Estimated by a model fitted to DFT

According to estimated r2SCAN+rVV10, P-3m1 Ni2In3(10-10) on P2/c GdTaO4(001) (remark: this method failed a lab check: work of separation) has a work of separation W_sep of 0.84 J/m2.

According to estimated r2SCAN+rVV10, CaTi2O4(010) [Cmcm]/Y6WO12(01-12) [R-3] (remark: this method failed a lab check: work of separation) has a work of separation W_sep of 1.91 J/m2.

At the estimated r2SCAN+rVV10 level, Cmcm Zr3AlN(010) on Fm-3m TaC(100) shows a work of separation W_sep of 3.44 J/m2.

At the estimated r2SCAN+rVV10 level, ThRh3(100) [Pm-3m]/ZnAl2Te4(100) [I-4] (remark: this method failed a lab check: work of separation) shows a work of separation W_sep of 2.64 J/m2.

According to estimated r2SCAN+rVV10, AuZn(100) [Pm-3m]/B6As(01-12) [R-3m] (remark: this method failed a lab check: work of separation) has a work of separation W_sep of 2.46 J/m2.

At the estimated r2SCAN+rVV10 level, WTe2(001) [Pmn21]/Pm(0001) [P63/mmc] shows a work of separation W_sep of 1.88 J/m2.

According to estimated r2SCAN+rVV10, a film of Co(0001) on VSi-terminated V3Si(001) (remark: this method has passed no lab check, and failed one on pairs that react) has a work of separation W_sep of 4.69 J/m2.

At the estimated r2SCAN+rVV10 level, Y4C5(010) [Pbam]/BeSe(110) [F-43m] (remark: this method failed a lab check: work of separation) shows a work of separation W_sep of 1.63 J/m2.

At the estimated r2SCAN+rVV10 level, TaN(100) [Fm-3m]/HfB12(110) [Fm-3m] shows a work of separation W_sep of 3.53 J/m2.

According to estimated r2SCAN+rVV10, P4/mmm MnGa(001) on I41/amd YSi2(101) has a work of separation W_sep of 3.17 J/m2.

According to estimated r2SCAN+rVV10, P63/mmc Ti(10-10) on P6422 TaSi2(10-10) has a work of separation W_sep of 5.25 J/m2.

According to estimated r2SCAN+rVV10, C2/m Nb6C5(021) on Fd-3m LaRu2(111) has a work of separation W_sep of 3.41 J/m2.

At the estimated r2SCAN+rVV10 level, PrH2(111) [Fm-3m]/IrO2(101) [P42/mnm] shows a work of separation W_sep of 3.76 J/m2.

According to estimated r2SCAN+rVV10, P2/c ScNbO4(110) on Fd-3m C(100) has a work of separation W_sep of 1.09 J/m2.

According to estimated r2SCAN+rVV10, Im-3m Ra(110) on Fm-3m ThN(100) has a work of separation W_sep of 0.71 J/m2.

At the estimated r2SCAN+rVV10 level, ZrGe(010) [Pnma]/Rh2P(111) [Fm-3m] shows a work of separation W_sep of 3.07 J/m2.

According to estimated r2SCAN+rVV10, a film of Ba(110) on ZrC(001) (remark: this method has passed no lab check, and failed one on pairs that react) has a work of separation W_sep of 1.14 J/m2.

At the estimated r2SCAN+rVV10 level, PtTe(0001) [R-3m]/Ba2ZrS4(001) [I4/mmm] (remark: this method failed a lab check: work of separation) shows a work of separation W_sep of 0.44 J/m2.

At the estimated r2SCAN+rVV10 level, CuAlSe2(110) [I-42d]/NaInS2(10-14) [R-3m] shows a work of separation W_sep of 0.6 J/m2.

According to estimated r2SCAN+rVV10, WC(11-20) [P-6m2]/CuBr(110) [F-43m] (remark: this method failed a lab check: work of separation) has a work of separation W_sep of 1.69 J/m2.

At the estimated r2SCAN+rVV10 level, Yb3Si5(10-11) [P-62m]/Zr2InN(10-10) [P63/mmc] shows a work of separation W_sep of 1.71 J/m2.

At the estimated r2SCAN+rVV10 level, BaTiO3(100) [Amm2]/MgSe2(100) [Pa-3] shows a work of separation W_sep of 0.56 J/m2.

At the estimated r2SCAN+rVV10 level, In2Si2O7(010) [C2/m]/NaScO2(10-14) [R-3m] shows a work of separation W_sep of 1.59 J/m2.

According to estimated r2SCAN+rVV10, TiC(100) [Fm-3m]/Pm(0001) [P63/mmc] has a work of separation W_sep of 2.62 J/m2.